The (10$\bar{1}$1) face of rhombohedral Mg$_{3}$ScN$_{3}$ (R$\bar{3}$) (from the bulk band edges) was studied in ML-hybrid DFT (HSE06), where its IP equals 3.90 eV.
Within ML-hybrid DFT (HSE06), the (01$\bar{1}$5) face of rhombohedral Ba$_{2}$MnCo$_{6}$O$_{12}$ (R$\bar{3}$) (from the bulk band edges) is found to have an IP of 5.91 eV.